Predictions of a model fitted to DFT for known or invented materials.

- AgInSiTe4 [I-4]: ML-HSE06 electronic permittivity 9
- Mn4SiO10 [P42/mnm], Si migration by the vacancy mechanism, charge: 3, path: the easiest: ML-r²SCAN on a learned potential's paths migration barrier 3.0 eV
- GaNbSe4 [C2/m], Ga vacancy diffusion, ion charge: 3, path: the easiest: ML-HSE06 on a learned potential's paths migration barrier 0.9 eV
- LiZn3InTe5 [I-4]: ML-HSE06 estimated band gap 2.2 eV
- WIr3 on top of AlP(001): ML-r²SCAN with HSE06 band edges (remark: this method failed a lab check) electron barrier 0.7 eV
- Sc7NbW12O48 [P1]: ML-r2SCAN bulk modulus 33 GPa
- Y3CsF10 [Fm-3m]: ML-HSE06 estimated band gap 9.2 eV
- 1L-InSe on a TiTe2 electrode: ML-r²SCAN+rVV10 unrelaxed work of separation 0.3 J/m²
- TaPd2 on AlGaN2(10-10): ML-r²SCAN with HSE06 band edges (remark: this method failed a lab check) electron barrier 1.7 eV
- MAX-phase Zr2InN(0001)/paraelectric BaAl2O4(0001): ML-r²SCAN+rVV10 (remark: this method failed a lab check) work of separation 2.2 J/m²
- Gd4N2Se2S [C2/m]: ML-HSE06 estimated band gap 1.9 eV
- Be18Se2S15O [P2]: ML-HSE06 electronic permittivity 4.8
- 1L-MoSSe (S side down) on a Cu3Au(111) electrode: ML-r²SCAN+rVV10 with HSE06 band edges (remark: this method failed a lab check) electron barrier 0.4 eV
- CaMg2 [P63/mmc], Mg migration by the vacancy mechanism, path: the easiest: ML-r²SCAN on a learned potential's paths migration barrier 0.5 eV
- MnTaVO6(0001) surface [P-31c]: ML-r²SCAN+U ionization potential 5.7 eV
- Pd5P(11-1) surface [P21/c]: ML-r2SCAN surface energy 1.4 J/m²
- CsSb2 [C2/m]: ML-r²SCAN+rVV10 (remark: without LO-TO splitting) highest zone-center phonon frequency 179 cm⁻¹
- InSm3SrS7 [P63]: ML-r2SCAN hole mass 1.2 m_e
- TiV2Pt9(101) surface [P4/mmm]: an ML model of the study of adsorption in HSE06 (starting from r²SCAN's structures) adsorption energy of H by HSE06 -0.7 eV
- hexagonal Ti(10-11)/tetragonal Zr3GeO8(001) interface, fit 2: ML-r²SCAN+rVV10 with HSE06 band edges (remark: this method failed a lab check) electron barrier 1.1 eV
- TaMo4Si(110) surface [Cmmm]: ML-r2SCAN surface energy 2.7 J/m²
- FeCuTeO6(10-10) surface [P321]: ML-r2SCAN adsorption energy of O by r2SCAN 3.1 eV
- ZnSiO3 [R-3], neutral Si vacancy, Si-rich: ML-r²SCAN+U formation energy 13.9 eV
- AuCu3 on top of Ge(110): ML-r²SCAN with HSE06 band edges (remark: this method failed a lab check) electron barrier 0.6 eV
- SrHf3Mg4V3AgAu3 [P4mm]: ML-HSE06 estimated band gap 0.0 eV
- KAgZn2As2S6 [I-42m], (100) surface: ML-r2SCAN surface energy 0.3 J/m²
- Zr6ZnSn [P-6m2]: ML-r²SCAN, from the Fermi surface mean plasma frequency 2.4 eV
- Hf2Cu on top of AlN(0001): ML-r²SCAN with HSE06 band edges (remark: this method failed a lab check) electron barrier 2.9 eV
- VMn2Co5 [I4/mmm]: ML-r2SCAN resistivity at 300 K 29 μΩ cm
- FeSi4As4 [P1]: ML-r2SCAN hole mass 2.5 m_e
- SrSnO3/BaxSr1−xTiO3 (x = 0.5) (substrate: K0.5Ag0.5TaO3(001)): an ML model of a dielectric-dependent hybrid with spin–orbit coupling (remark: this method failed a lab check) hole barrier from the first layer into the second -1.0 eV
- MgCo5BiSb2O16 [F222]: ML-r²SCAN+U mean electron effective mass 1.1 electron masses